Task: estimate the ML-hybrid DFT (HSE06) result for Na on Sr's site in SrAu2SnSe4 (I222) (remark: further charges may be stable).
Answer: (0/-) defect level below the bottom of the conduction band 1.23 eV

Q: What does ML-r2SCAN with HSE06 band edges give for copper at an interstitial site in H10 Rb4 Zn3 (C2221) (remark: further charges may be stable)?
A: The (0/-) defect level below the bottom of the conduction band is 1.03 eV.

Task: estimate the ML-hybrid DFT (HSE06) result for boron incorporated on the germanium sublattice in Ge1 Se2 (I41/acd) (remark: further charges may be stable).
Answer: (0/-) defect level below the bottom of the conduction band 1.72 eV

Task: estimate the ML-r2SCAN with HSE06 band edges result for tin incorporated on the gallium sublattice in F5 Ga1 Mg1 (C2221) (remark: further charges may be stable).
Answer: (0/-) defect level below the bottom of the conduction band 2.00 eV